# Neural-network predictions for real and hypothetical materials

We ran ML-HSE06 hybrid DFT on Al1 K1 O8 Ta3 (P6<sub>3</sub>/mmc) and found that its predicted band gap is 0.03 eV.
When In3 Mg2 Si3 Te11 (P-1) is calculated with ML-HSE06 hybrid DFT, the predicted band gap is 0.93 eV.
We ran ML-HSE06 hybrid DFT on Ag16 O12 Pb1 Pt1 (R-3) and found that its predicted band gap is 1.03 eV.
When Cu1 Ga2 Ge8 Li3 N16 Si2 (P1) is calculated with ML-DD-r²SCANH with spin-orbit coupling, the predicted band gap is 2.93 eV.
When Ge1 O3 Ti1 (R-3c) is calculated with ML-HSE06 hybrid DFT, the predicted band gap is 1.94 eV.
We ran ML-HSE06 hybrid DFT on Ce1 Hg1 Ni1 S3 (Cmcm) and found that its predicted band gap is 0.82 eV.
We ran ML-HSE06 hybrid DFT on Cd1 F4 Na4 O1 (P2<sub>1</sub>/c) and found that its predicted band gap is 2.74 eV.
When Sb2 Sr1 Te4 (Pnma) is calculated with ML-HSE06 hybrid DFT, the predicted band gap is 0.83 eV.
We ran ML-HSE06 hybrid DFT on InGaP2S8 (P222) and found that its predicted band gap is 3.53 eV.
When Br4 Hg1 Zr2 (C2/m) is calculated with ML-HSE06 hybrid DFT, the predicted band gap is 0.66 eV.
We ran ML-HSE06 hybrid DFT on VO2(ClO3) (P2) and found that its predicted band gap is 2.91 eV.
When Er1 O3 Sb1 (P2<sub>1</sub>/c) is calculated with ML-HSE06 hybrid DFT (remark: 4f levels left out), the predicted band gap is 3.77 eV.
We ran ML-HSE06 hybrid DFT on Cd3 Mn1 Se4 (I-42m) and found that its predicted band gap is 1.78 eV.
When Ag2 Cl8 K1 Th1 (P2/m) is calculated with ML-HSE06 hybrid DFT, the predicted band gap is 0.11 eV.
We ran ML-HSE06 hybrid DFT on Sc2GeSe5 (R-3m) and found that its predicted band gap is 0.00 eV.
When Cu1 F4 N1 O1 (P2<sub>1</sub>/m) is calculated with ML-HSE06 hybrid DFT, the predicted band gap is 3.34 eV.